ML estimates for materials that may not exist (not first-principles results):

Ag$_{6}$AuCa$_{2}$ (C2/m) by ML-r2SCAN -> Drude plasma energy ħΩ_p 5.38 eV